Surrogate-model predictions

At the ML-estimated r2SCAN+rVV10 level, Pnma Sr2Ge(100) on P63/mmc BaAgSb(10-10) shows a work per unit area to separate the interface into two free surfaces of 0.9 J/m². According to ML-estimated r2SCAN+rVV10, a Nb3Te (111) [Pm-3n]/HoRh (111) [Pm-3m] junction has a work per unit area to separate the interface into two free surfaces of 3.7 J/m². According to ML-estimated r2SCAN+rVV10, a ZnSb2O6 (100) [P42/mnm]/MgSe2 (100) [Pa-3] junction has a work per unit area to separate the interface into two free surfaces of 1.3 J/m². According to ML-estimated r2SCAN+rVV10, a MoB (001) [I41/amd]/LaSn3 (110) [Pm-3m] junction has a work per unit area to separate the interface into two free surfaces of 2.1 J/m². According to ML-estimated r2SCAN+rVV10, P63/mcm Zr5Si3(0001) on Fm-3m Pd(111) has a work per unit area to separate the interface into two free surfaces of 4.6 J/m². At the ML-estimated r2SCAN+rVV10 level, an YB6 (110) [Pm-3m]/ErMg (100) [Pm-3m] junction shows a work per unit area to separate the interface into two free surfaces of 3.5 J/m². At the ML-estimated r2SCAN+rVV10 level, Im-3m Na(100) on Pm-3m LaPd3(100) shows a work per unit area to separate the interface into two free surfaces of 1.8 J/m². At the ML-estimated r2SCAN+rVV10 level, a ZrIr3 (111) [Pm-3m]/Ca (110) [Fm-3m] junction shows a work per unit area to separate the interface into two free surfaces of 2.6 J/m². At the ML-estimated r2SCAN+rVV10 level, a Sc2C (01-11) [P-3m1]/PbTiO3 (100) [P4mm] junction (remark: this method failed a lab check: work of separation) shows a work per unit area to separate the interface into two free surfaces of 2.4 J/m². At the ML-estimated r2SCAN+rVV10 level, I-42m Cu2CdGeSe4(001) on I4/mmm Ba2ZrO4(001) shows a work per unit area to separate the interface into two free surfaces of 0.8 J/m². According to ML-estimated r2SCAN+rVV10, CuPd (110) on an OsO2 (110) substrate (remark: this method has passed no lab check, and failed one on pairs that react) has a reversible work per unit area to separate the interface into two free surfaces of 1.9 J/m². At the ML-estimated r2SCAN+rVV10 level, Cmcm TiSi2(010) on P41212 SiO2(001) (remark: this method failed a lab check: work of separation) shows a work per unit area to separate the interface into two free surfaces of 2.6 J/m². According to ML-estimated r2SCAN+rVV10, C2/m TiO(20-1) on Fm-3m Ag(100) has a work per unit area to separate the interface into two free surfaces of 2 J/m². At the ML-estimated r2SCAN+rVV10 level, Cu (001) on a NaCl (110) substrate (remark: this method failed a lab check: a work of adhesion's change between two substrates) shows a reversible work per unit area to separate the interface into two free surfaces of 0.6 J/m². According to ML-estimated r2SCAN+rVV10, a NbIr3 (100) [Pm-3m]/BN (100) [F-43m] junction (remark: this method failed a lab check: work of separation) has a work per unit area to separate the interface into two free surfaces of 3.7 J/m². At the ML-estimated r2SCAN+rVV10 level, a Mg (0001) [P63/mmc]/AlP (110) [F-43m] junction (remark: this method failed a lab check: work of separation) shows a work per unit area to separate the interface into two free surfaces of 1.1 J/m².